A fitted model's guesses for real and hypothetical materials

ML-HSE06 + SOC gives an Al$_x$Ga$_{1-x}$P (x = 0.125)/GaAs$_{1-x}$P$_x$ (x = 0.125) heterostructure on In$_{0.125}$Al$_{0.875}$P(001) (remark: this method failed a lab check) a CBM of GaAs$_{0.875}$P$_{0.125}$ relative to Al$_{0.125}$Ga$_{0.875}$P of 0.12 eV.
ML-HSE06 + SOC gives a GaAs$_{1-x}$Sb$_x$ (x = 0.5)/Ge$_{1-x}$Sn$_x$ (x = 0.09375) heterostructure on Ge(110) (remark: this method failed a lab check) a CBM of Ge$_{0.90625}$Sn$_{0.09375}$ relative to GaAs$_{0.5}$Sb$_{0.5}$ of -0.20 eV.
ML-HSE06 + SOC gives Si0.53125Ge0.34375Sn0.125/Si0.75Ge0.25 on Si(001) (remark: this method failed a lab check) a CBM of Si$_{0.75}$Ge$_{0.25}$ relative to Si$_{0.53125}$Ge$_{0.34375}$Sn$_{0.125}$ of -0.01 eV.
ML-HSE06 + SOC predicts that an Al$_x$Ga$_{1-x}$Sb (x = 0.6875)/In$_x$Al$_{1-x}$As (x = 0.3125) heterostructure on GaSb(001) (remark: this method failed a lab check) has a CBM of In$_{0.3125}$Al$_{0.6875}$As relative to Al$_{0.6875}$Ga$_{0.3125}$Sb of -0.57 eV.
ML-HSE06 + SOC predicts that In0.125Al0.875As/AlAs0.8125P0.1875 on InAs0.625P0.375(001) (remark: this method failed a lab check) has a CBM of AlAs$_{0.8125}$P$_{0.1875}$ relative to In$_{0.125}$Al$_{0.875}$As of -0.17 eV.
ML-HSE06 + SOC predicts that a CdTe/MgSe$_{1-x}$Te$_x$ (x = 0.5625) heterostructure on MgSe$_{0.3125}$Te$_{0.6875}$(001) (remark: this method failed a lab check) has a CBM of MgSe$_{0.4375}$Te$_{0.5625}$ relative to CdTe of 0.68 eV.
ML-HSE06 + SOC predicts that a GaAs/Al$_{0.25}$Ga$_{0.75}$As$_{0.0625}$P$_{0.9375}$ heterostructure on GaAs$_{0.357}$Sb$_{0.643}$(001) (remark: this method failed a lab check) has a CBM of Al$_{0.25}$Ga$_{0.75}$As$_{0.0625}$P$_{0.9375}$ relative to GaAs of 0.19 eV.
ML-HSE06 + SOC gives an In$_x$Ga$_{1-x}$As (x = 0.75)/InAs$_{1-x}$P$_x$ (x = 0.3125) heterostructure on InAs$_{0.6875}$P$_{0.3125}$(001) (remark: this method failed a lab check) a CBM of InAs$_{0.6875}$P$_{0.3125}$ relative to In$_{0.75}$Ga$_{0.25}$As of 0.13 eV.
ML-HSE06 + SOC predicts that Hg0.125Mg0.875Te/InSb on CdTe(001) (remark: this method failed a lab check) has a CBM of InSb relative to Hg$_{0.125}$Mg$_{0.875}$Te of -1.02 eV.
ML-HSE06 + SOC predicts that GaAs0.0625Sb0.9375/Zn0.625Mg0.375Se0.1875Te0.8125 on InP(001) (remark: this method failed a lab check) has a CBM of Zn$_{0.625}$Mg$_{0.375}$Se$_{0.1875}$Te$_{0.8125}$ relative to GaAs$_{0.0625}$Sb$_{0.9375}$ of 0.34 eV.
ML-HSE06 + SOC gives an In$_{0.3125}$Ga$_{0.6875}$As$_{0.375}$Sb$_{0.625}$/In$_{0.25}$Al$_{0.125}$Ga$_{0.625}$As$_{0.125}$Sb$_{0.875}$ heterostructure on In$_{0.49}$Ga$_{0.51}$As(001) (remark: this method failed a lab check) a CBM of In$_{0.25}$Al$_{0.125}$Ga$_{0.625}$As$_{0.125}$Sb$_{0.875}$ relative to In$_{0.3125}$Ga$_{0.6875}$As$_{0.375}$Sb$_{0.625}$ of 0.31 eV.
ML-HSE06 + SOC predicts that an Al$_{0.3125}$Ga$_{0.6875}$As$_{0.4375}$P$_{0.5625}$/In$_{0.5}$Al$_{0.5}$As$_{0.125}$P$_{0.875}$ heterostructure on GaSb(001) (remark: this method failed a lab check) has a CBM of In$_{0.5}$Al$_{0.5}$As$_{0.125}$P$_{0.875}$ relative to Al$_{0.3125}$Ga$_{0.6875}$As$_{0.4375}$P$_{0.5625}$ of 0.26 eV.
ML-HSE06 + SOC gives an In$_x$Ga$_{1-x}$As (x = 0.5)/In$_x$Al$_{1-x}$As (x = 0.25) heterostructure on GaAs(001) (remark: this method failed a lab check) a CBM of In$_{0.25}$Al$_{0.75}$As relative to In$_{0.5}$Ga$_{0.5}$As of 0.55 eV.
ML-HSE06 + SOC predicts that Hg0.25Zn0.625Mg0.125Se/In0.75Al0.25P on In0.75Al0.25As(001) (remark: this method failed a lab check) has a CBM of In$_{0.75}$Al$_{0.25}$P relative to Hg$_{0.25}$Zn$_{0.625}$Mg$_{0.125}$Se of 0.46 eV.
ML-HSE06 + SOC gives In0.375Al0.625As0.5P0.5/In0.1875Al0.8125P on GaSb(110) (remark: this method failed a lab check) a CBM of In$_{0.1875}$Al$_{0.8125}$P relative to In$_{0.375}$Al$_{0.625}$As$_{0.5}$P$_{0.5}$ of -0.12 eV.
ML-HSE06 + SOC predicts that an Al$_{0.4375}$Ga$_{0.5625}$As$_{0.625}$P$_{0.375}$/GaAs$_{1-x}$P$_x$ (x = 0.125) heterostructure on GaP(001) (remark: this method failed a lab check) has a CBM of GaAs$_{0.875}$P$_{0.125}$ relative to Al$_{0.4375}$Ga$_{0.5625}$As$_{0.625}$P$_{0.375}$ of 0.21 eV.
ML-HSE06 + SOC gives an In$_x$Ga$_{1-x}$As (x = 0.4375)/In$_x$Ga$_{1-x}$As (x = 0.25) heterostructure on In$_{0.5}$Al$_{0.5}$As(001) (remark: this method failed a lab check) a CBM of In$_{0.25}$Ga$_{0.75}$As relative to In$_{0.4375}$Ga$_{0.5625}$As of 0.05 eV.
ML-HSE06 + SOC predicts that an InAs$_{1-x}$P$_x$ (x = 0.9375)/In$_{0.25}$Al$_{0.75}$As$_{0.875}$P$_{0.125}$ heterostructure on MgSe$_{0.9375}$Te$_{0.0625}$(001) (remark: this method failed a lab check) has a CBM of In$_{0.25}$Al$_{0.75}$As$_{0.875}$P$_{0.125}$ relative to InAs$_{0.0625}$P$_{0.9375}$ of 0.52 eV.
ML-HSE06 + SOC predicts that In0.125Ga0.875As/Al0.0625Ga0.9375As0.4375P0.5625 on GaAs(110) (remark: this method failed a lab check) has a CBM of Al$_{0.0625}$Ga$_{0.9375}$As$_{0.4375}$P$_{0.5625}$ relative to In$_{0.125}$Ga$_{0.875}$As of 0.32 eV.
ML-HSE06 + SOC predicts that a Si$_{1-x}$Ge$_x$ (x = 0.96875)/GaAs$_{1-x}$P$_x$ (x = 0.125) heterostructure on Si$_{0.75}$Ge$_{0.25}$(001) (remark: this method failed a lab check) has a CBM of GaAs$_{0.875}$P$_{0.125}$ relative to Si$_{0.03125}$Ge$_{0.96875}$ of 0.04 eV.
ML-HSE06 + SOC predicts that an In$_x$Al$_{1-x}$P (x = 0.75)/MgS heterostructure on CdTe(001) (remark: this method failed a lab check) has a CBM of MgS relative to In$_{0.75}$Al$_{0.25}$P of 0.74 eV.
ML-HSE06 + SOC gives Al0.9375Ga0.0625N/Mg0.1875Cd0.125Zn0.6875O on GaN(0001) (remark: this method failed a lab check) a CBM of Mg$_{0.1875}$Cd$_{0.125}$Zn$_{0.6875}$O relative to Al$_{0.9375}$Ga$_{0.0625}$N of -1.58 eV.
ML-HSE06 + SOC gives an In$_x$Al$_{1-x}$As (x = 0.5)/Hg$_x$Mg$_{1-x}$S (x = 0.4375) heterostructure on In$_{0.125}$Ga$_{0.875}$As(001) (remark: this method failed a lab check) a CBM of Hg$_{0.4375}$Mg$_{0.5625}$S relative to In$_{0.5}$Al$_{0.5}$As of -0.64 eV.
ML-HSE06 + SOC gives a GaAs/Al$_x$Ga$_{1-x}$As (x = 0.0625) heterostructure on Al$_{0.3125}$Ga$_{0.6875}$As(001) (remark: this method failed a lab check) a CBM of Al$_{0.0625}$Ga$_{0.9375}$As relative to GaAs of 0.03 eV.
ML-HSE06 + SOC predicts that a Si$_{1-x}$Ge$_x$ (x = 0.96875)/Si$_{1-x}$Ge$_x$ (x = 0.28125) heterostructure on Si$_{0.75}$Ge$_{0.25}$(110) (remark: this method failed a lab check) has a CBM of Si$_{0.71875}$Ge$_{0.28125}$ relative to Si$_{0.03125}$Ge$_{0.96875}$ of -0.17 eV.
ML-HSE06 + SOC predicts that an In$_{0.5}$Al$_{0.3125}$Ga$_{0.1875}$As/GaAs$_{1-x}$Sb$_x$ (x = 0.5) heterostructure on InAs$_{0.25}$P$_{0.75}$(001) (remark: this method failed a lab check) has a CBM of GaAs$_{0.5}$Sb$_{0.5}$ relative to In$_{0.5}$Al$_{0.3125}$Ga$_{0.1875}$As of 0.15 eV.
ML-HSE06 + SOC predicts that In0.0625Al0.9375As0.25Sb0.75/In0.125Al0.75Ga0.125As0.1875Sb0.8125 on CdS0.5625Se0.4375(001) (remark: this method failed a lab check) has a CBM of In$_{0.125}$Al$_{0.75}$Ga$_{0.125}$As$_{0.1875}$Sb$_{0.8125}$ relative to In$_{0.0625}$Al$_{0.9375}$As$_{0.25}$Sb$_{0.75}$ of 0.04 eV.
ML-HSE06 + SOC gives a Hg$_x$Mg$_{1-x}$Se (x = 0.25)/In$_x$Ga$_{1-x}$As (x = 0.875) heterostructure on In$_{0.5}$Al$_{0.5}$P(001) (remark: this method failed a lab check) a CBM of In$_{0.875}$Ga$_{0.125}$As relative to Hg$_{0.25}$Mg$_{0.75}$Se of -0.43 eV.
ML-HSE06 + SOC predicts that a Zn$_{0.3125}$Cd$_{0.25}$Mg$_{0.4375}$Se/In$_{0.625}$Al$_{0.0625}$Ga$_{0.3125}$As heterostructure on ZnTe(001) (remark: this method failed a lab check) has a CBM of In$_{0.625}$Al$_{0.0625}$Ga$_{0.3125}$As relative to Zn$_{0.3125}$Cd$_{0.25}$Mg$_{0.4375}$Se of -0.72 eV.
ML-HSE06 + SOC predicts that a Si$_{1-x}$Ge$_x$ (x = 0.3125)/GaAs$_{1-x}$Sb$_x$ (x = 0.5) heterostructure on GaAs(001) (remark: this method failed a lab check) has a CBM of GaAs$_{0.5}$Sb$_{0.5}$ relative to Si$_{0.6875}$Ge$_{0.3125}$ of 0.51 eV.
ML-HSE06 + SOC predicts that AlAs0.25P0.75/In0.75Ga0.25As0.125P0.875 on AlAs0.9375P0.0625(001) (remark: this method failed a lab check) has a CBM of In$_{0.75}$Ga$_{0.25}$As$_{0.125}$P$_{0.875}$ relative to AlAs$_{0.25}$P$_{0.75}$ of 0.07 eV.
ML-HSE06 + SOC gives an In$_{0.125}$Ga$_{0.875}$As$_{0.25}$Sb$_{0.75}$/In$_x$Ga$_{1-x}$Sb (x = 0.0625) heterostructure on GaSb(001) (remark: this method failed a lab check) a CBM of In$_{0.0625}$Ga$_{0.9375}$Sb relative to In$_{0.125}$Ga$_{0.875}$As$_{0.25}$Sb$_{0.75}$ of 0.27 eV.